At the ML-DD-r2SCANH with spin-orbit coupling level, FrIn7As2P2S19 [P-1] shows a predicted VBM–CBM gap of 3.14 eV.
At the ML-HSE06 level, tetragonal F₇K₂NaNi₂ [I4/mmm] shows a predicted VBM–CBM gap of 6.30 eV.
According to ML-HSE06, LaMg12VO15 [P-4m2] has a predicted VBM–CBM gap of 2.65 eV.
At the ML-DD-r2SCANH with spin-orbit coupling level, orthorhombic As₂Ba₅Ga₂S₄Te₂ [Cmc2₁] shows a predicted VBM–CBM gap of 1.35 eV.
At the ML-G0W0 with spin-orbit coupling level, monoclinic Ag₃Ga₄Li₃O₁₂Tl₂ [C2] shows a predicted VBM–CBM gap of 1.79 eV.
According to ML-HSE06, NaNd(SeO4)2·H2O [P3121] (remark: 4f levels left out) has a predicted VBM–CBM gap of 5.94 eV.
According to ML-DD-r2SCANH with spin-orbit coupling, Sr5CaW2O12 [P63/mmc] has a predicted VBM–CBM gap of 5.34 eV.
At the ML-HSE06 level, monoclinic Lu₄O₉Sr₃ [P2/m] shows a predicted VBM–CBM gap of 4.64 eV.
According to ML-HSE06, cubic BaHgKSb [F4̄3m] has a predicted VBM–CBM gap of 1.24 eV.
According to ML-HSE06, cubic Li₃O₁₂Te₂Y₃ [Ia3̄d] has a predicted VBM–CBM gap of 5.32 eV.
According to ML-HSE06, rhombohedral GdInN₂ [R3m] has a predicted VBM–CBM gap of 1.66 eV.
At the ML-HSE06 level, orthorhombic AuGeS₃Y [Cmcm] shows a predicted VBM–CBM gap of 1.29 eV.
According to ML-HSE06, Si5H5BrRaN3O2 [P21/c] has a predicted VBM–CBM gap of 4.24 eV.
At the ML-HSE06 level, rhombohedral BCo₃In₃La₃Sb₂ [R3̄m] shows a predicted VBM–CBM gap of 0.00 eV.
At the ML-HSE06 level, tetragonal Al₅Ir₄Rh [P4/mmm] shows a predicted VBM–CBM gap of 0.00 eV.
According to ML-G0W0 with spin-orbit coupling, monoclinic INa₃Sb [C2/m] has a predicted VBM–CBM gap of 1.48 eV.